Estimates, from a fitted model

ML-estimated volume per atom V₀ [Å³]:
Rb6Np2Cl10O11 | 24.3
Cr3Cs2O16U2 | 17.62
As3Cs5O3U16 | 27.8
ThNiMn5Sn6 | 18.85
As4Pu3 | 22.8
Pm-3m PuTl3 | 25.7